Estimates for ideal, clean interfaces

Formula; Theory; Remark; Ideal work of separation [J/m^2]
NdCd(110) with a Cu₆Sn₅(110) overlayer; ML-predicted r2SCAN+rVV10; -; 2.11
trigonal GeO₂(10-10) with a ZnF₂(110) overlayer; ML-predicted r2SCAN+rVV10; -; 1.59
Ag(110) with a ScB₂(11-20) overlayer; ML-predicted r2SCAN+rVV10; -; 2.23
Pmmn Ag3Sn(001) on P63/mmc Cd(0001); ML-predicted r2SCAN+rVV10; -; 1.2
Cu₃NbSe₄(110) with a Mo₃Si(110) overlayer; ML-predicted r2SCAN+rVV10; this method failed a lab check: work of separation; 2.7
Pm-3m ErMg(100) on Pnma YF3(010); ML-predicted r2SCAN+rVV10; this method failed a lab check: work of separation; 0.97
Ge₂As₂Te₅(0001) with a ZrGeO₄(001) overlayer; ML-predicted r2SCAN+rVV10; -; 0.41
SrAgP(0001) with a Li(110) overlayer; ML-predicted r2SCAN+rVV10; this method failed a lab check: work of separation; 1.42
TiAl-ended Ti₃AlN(111) with an Ir(111) overlayer; ML-predicted r2SCAN+rVV10; this method has passed no lab check, and failed one on pairs that react; 5.98
ScS(100) with a LaSb(100) overlayer; ML-predicted r2SCAN+rVV10; -; 0.67
TaS₂(0001) with a MgAu(111) overlayer; ML-predicted r2SCAN+rVV10; -; 1.56
HfN(110) with a Cd(0001) overlayer; ML-predicted r2SCAN+rVV10; this method has passed no lab check, and failed one on pairs that react; 2.12
Ba₂PdF₆(100) with a LaSF(001) overlayer; ML-predicted r2SCAN+rVV10; -; 0.9
MgH₂(100) with a V₂AlC(10-10) overlayer; ML-predicted r2SCAN+rVV10; this method failed a lab check: work of separation; 1.39
GeSe(001) with an YbSi₂(10-11) overlayer; ML-predicted r2SCAN+rVV10; this method failed a lab check: work of separation; 0.63
P63/mmc Os(0001) on P21/m PbTi3O7(001); ML-predicted r2SCAN+rVV10; this method failed a lab check: work of separation; 1.67
Ni(110) with a LuIr₂(110) overlayer; ML-predicted r2SCAN+rVV10; -; 3.91
Os(0001) with a NbAu₂(10-10) overlayer; ML-predicted r2SCAN+rVV10; -; 5.36
NiMnSb(111) with a Mo₃Ga(111) overlayer; ML-predicted r2SCAN+rVV10; -; 4.29
SrHg(100) with a Cu(100) overlayer; ML-predicted r2SCAN+rVV10; -; 2.08
Mg₃NF₃(100) with a Ca₃WO₆(10-1) overlayer; ML-predicted r2SCAN+rVV10; -; 1.04
TiGa₃(101) with a CrB₄(001) overlayer; ML-predicted r2SCAN+rVV10; -; 3.64
Ge₂Sb₂Te₅(0001) with a CaF₂(110) overlayer; ML-predicted r2SCAN+rVV10; -; 0.27
TiO2-ended BaTiO₃(001) with an Ir(111) overlayer; ML-predicted r2SCAN+rVV10; this method failed a lab check: a work of adhesion's change between two substrates; 1.71
Cu(100) with a Mo₅Si₃(100) overlayer; ML-predicted r2SCAN+rVV10; -; 3.77
F-43m CdS(100) on Pm-3m ScF3(100); ML-predicted r2SCAN+rVV10; -; 1.14
MoSi₂(110) with a FePt(001) overlayer; ML-predicted r2SCAN+rVV10; -; 4.43
BiO₂(001) with a LiCoO₂(0001) overlayer; ML-predicted r2SCAN+rVV10; -; 1.79
MoO₃(100) with a trigonal Si₃N₄(10-10) overlayer; ML-predicted r2SCAN+rVV10; -; 1.32
RbYS₂(0001) with a Pt₂Si(101) overlayer; ML-predicted r2SCAN+rVV10; this method failed a lab check: work of separation; 0.43
BAs(111)B with an Au(111) overlayer; ML-predicted r2SCAN+rVV10; this method failed a lab check: work of separation; 2.08
MgV₂O₆(001) with a ZrSiS(001) overlayer; ML-predicted r2SCAN+rVV10; this method failed a lab check: work of separation; 0.4